# Approximate values from a learned model

We ran ML-r2SCAN+rVV10 with HSE06 band edges on Al(111) on MgF2(110) (rutile structure) and found that its electron injection barrier is 2.2 eV.

When YOF(0001) with a Fe(110) overlayer is calculated with ML-r2SCAN+rVV10 with HSE06 band edges, the electron injection barrier is 2.7 eV.

When Pt3Sn(111) on YF3(111) (β-YF3 structure) is calculated with ML-r2SCAN+rVV10 with HSE06 band edges, the electron injection barrier is 4.8 eV.

When HfSiO4(101) with a Mo(110) overlayer is calculated with ML-r2SCAN+rVV10 with HSE06 band edges, the electron injection barrier is 3.0 eV.

We ran ML-r2SCAN+rVV10 with HSE06 band edges on MgSiN2(010) with an In(101) overlayer and found that its electron injection barrier is 2.8 eV.

We ran ML-r2SCAN+rVV10 with HSE06 band edges on BaF2(111) with a V(110) overlayer and found that its electron injection barrier is 2.1 eV.

We ran ML-r2SCAN+rVV10 with HSE06 band edges on Sr-terminated SrHfO3(101) with a Ga(010) overlayer and found that its electron injection barrier is 2.0 eV.

We ran ML-r2SCAN+rVV10 with HSE06 band edges on K-terminated KMgF3(001) with a Co(0001) overlayer and found that its electron injection barrier is 5.7 eV.

When Ti(0001) on Nb2O5(111) (B-type pentoxide structure) is calculated with ML-r2SCAN+rVV10 with HSE06 band edges, the electron injection barrier is 0.3 eV.

When CaO(110) with a CuPd(110) overlayer is calculated with ML-r2SCAN+rVV10 with HSE06 band edges, the electron injection barrier is 2.6 eV.

When YF3(111) with a La(001) overlayer is calculated with ML-r2SCAN+rVV10 with HSE06 band edges, the electron injection barrier is 2.5 eV.

We ran ML-r2SCAN+rVV10 with HSE06 band edges on YAlO3(010) with an Y(0001) overlayer and found that its electron injection barrier is 2.9 eV.

When TiO2-terminated BaTiO3(001) with a Pd(111) overlayer is calculated with ML-r2SCAN+rVV10 with HSE06 band edges, the electron injection barrier is 0.5 eV.

When CaO(001) with a Be(0001) overlayer is calculated with ML-r2SCAN+rVV10 with HSE06 band edges, the electron injection barrier is 3.7 eV.

When rutile-type TiO2(101) with a Pd(001) overlayer is calculated with ML-r2SCAN+rVV10 with HSE06 band edges, the electron injection barrier is 0.8 eV.

When Ti(0001) on LiGaO2(100) (β-NaFeO2 structure) is calculated with ML-r2SCAN+rVV10 with HSE06 band edges, the electron injection barrier is 0.7 eV.

When KCl(001) with a Na(110) overlayer is calculated with ML-r2SCAN+rVV10 with HSE06 band edges, the electron injection barrier is 1.3 eV.

When BeO(11−20) with a Cu(001) overlayer is calculated with ML-r2SCAN+rVV10 with HSE06 band edges, the electron injection barrier is 5.0 eV.

We ran ML-r2SCAN+rVV10 with HSE06 band edges on LiAlO2(100) with a Re(0001) overlayer and found that its electron injection barrier is 2.4 eV.

When Ti(0001) on La2O3(0001) (A-type sesquioxide structure) is calculated with ML-r2SCAN+rVV10 with HSE06 band edges, the electron injection barrier is 0.9 eV.

When Bi(0001) on Y2Si2O7(110) (thortveitite structure) is calculated with ML-r2SCAN+rVV10 with HSE06 band edges, the electron injection barrier is 3.1 eV.

When Ca-terminated CaTiO3(010) with a Tl(0001) overlayer is calculated with ML-r2SCAN+rVV10 with HSE06 band edges, the electron injection barrier is 1.2 eV.

When Tl(0001) on Ta2O5(100) (B-type pentoxide structure) is calculated with ML-r2SCAN+rVV10 with HSE06 band edges, the electron injection barrier is 0.4 eV.

When ZnTiO3(10−14) with a Cd(0001) overlayer is calculated with ML-r2SCAN+rVV10 with HSE06 band edges, the electron injection barrier is 0.9 eV.